Estimates for ideal, clean interfaces

We ran surrogate r²SCAN+rVV10 on cubic Ir(110) on a cubic ZrRu(111) substrate and found that its separation work is 5.59 J/m2.